Surrogate-model predictions

Crystal & Method & Remark & Work of separation [J m-2] \\
\hline
tetragonal MoO2(101)/LiO(11-20) & ML-predicted r2SCAN+rVV10 & this method failed a lab check: work of separation & 1.89 \\
Cu(001) deposited on Y-ended YB2(11−21) (aluminium diboride type) & ML-predicted r2SCAN+rVV10 & this method has passed no lab check, and failed one on pairs that react & 2.73 \\
LaBO3(101)/cubic GaN(110) & ML-predicted r2SCAN+rVV10 & - & 1.13 \\
ScB12(110)/c-BN(110) & ML-predicted r2SCAN+rVV10 & this method failed a lab check: work of separation & 2.15 \\
AlInN2(010) [wurtzite (10-10)]/GdGaO3(110) & ML-predicted r2SCAN+rVV10 & - & 2.14 \\
Cu3Au(110)/YPt2(110) & ML-predicted r2SCAN+rVV10 & - & 3.62 \\
TbMg(110)/Nb3Ge(100) & ML-predicted r2SCAN+rVV10 & - & 2.76 \\
tetragonal HfO2(101)/Ac2O3(0001) & ML-predicted r2SCAN+rVV10 & - & 1.67 \\
ZrSiSe(001)/SrHCl(001) & ML-predicted r2SCAN+rVV10 & this method failed a lab check: work of separation & 0.22 \\
NaErS2(10-14)/Zn3P2(100) & ML-predicted r2SCAN+rVV10 & - & 0.88 \\
Ni3Si(100)/TiGe2(010) & ML-predicted r2SCAN+rVV10 & - & 3.9 \\
CuBS2(101)/CdP2(100) & ML-predicted r2SCAN+rVV10 & - & 0.98 \\